Approximate values: calculated results with some random noise added.

Applied to a Mg–Al defect pair (Mg_Ti–Al_Ti) in anatase O2Ti (remark: the host may rearrange around Al_Ti–Mg_Ti(0)), approximate HSE gives the transition level above valence band (0/-3) as about 1.9 eV.
Using approximate PBE0, we find that the transition level above valence band (-2/-3) for a vacancy–Hf defect pair (V_La–Hf_La) in hexagonal La2O3 (P-3m1) is 5.27 eV.
The approximate r²SCAN data give the transition level above valence band (-1/-2) for C on N's site next to Zn on Al's site in wurtzite AlN (P63mc) as about 2.25 eV.
Entry for a Ta–N defect pair (Ta_Hf–N_O) in HfO4Zr (Pc, alloy with ordered site occupancy) (remark: some electrons of N_O–Ta_Hf(-4) may be the host's own): approximate r²SCAN transition level above valence band (-2/-4) = about 4.25 eV.
Note that the approximate r²SCAN transition level above valence band (0/-1) for a F–Si defect pair (F_i–Si_Hf) in m-HfO2 (remark: the host may rearrange around Si_Hf–F_i(0); Si_Hf–F_i can rearrange into a lower defect) is about 0.7 eV.
For a Ta–Sc defect pair (Ta_Hf–Sc_Hf) in monoclinic HfO2 (P2_1/c), the approximate PBE0 transition level above valence band (0/-1) is about 6.22 eV.
In approximate r²SCAN, the transition level above valence band (-1/-2) associated with a vacancy–N defect pair (V_W–N_S) in 2H-S2W is -0.13 eV.
Within the approximate PBE0 approximation, the transition level above valence band (+1/-2) for N on O's site next to N on O's site in monoclinic HfO2 (P21/c) takes the value 3.3 eV.
With the approximate r²SCAN functional, the transition level above valence band (+4/+2) for an oxygen divacancy (V_O–V_O) in rutile GeO2 (remark: v_O–v_O(+4) may not be converged) works out to -0.20 eV.
Based on approximate r²SCAN, the transition level above valence band (0/-2) for a La–Ga defect pair (La_Al–Ga_Al) in alpha-Al2O3 (R-3c) is estimated at 6.4 eV.
The approximate HSE prediction for the transition level above valence band (+2/0) of Si on Ga's site next to Sn on Ga's site in InGaZnO4 (P2/m, an ordered alloy) (remark: at or just beyond a band edge in HSE06) is 3.23 eV.
What does approximate PBE0 give for the transition level above valence band (0/-1) of a N–La defect pair (N_O–La_Hf) in HfO4Si (I4_1/amd)? about 2.39 eV.
[approximate PBE0] The transition level above valence band (-2/-3) for Ge on Y's site in cubic Y2O3 (Ia-3) (remark: some electrons of Ge_Y(-2) may be the host's own; some electrons of Ge_Y(-3) may be the host's own) is about 5.53 eV.
For reference, the approximate r²SCAN transition level above valence band (-1/-2) for an oxygen divacancy (V_O–V_O) in quartz-type GeO2 (remark: at or just beyond a band edge in HSE06) is about 4.59 eV.
For a H–S defect pair (H_i–S_C) in cubic diamond (C), we find the approximate r²SCAN transition level above valence band (+1/0) to be 3.72 eV.
The approximate PBE0 value of the transition level above valence band (+1/0) for a vacancy on the O sublattice (V_O) in monoclinic O2Zr (P2_1/c) is 4.18 eV.
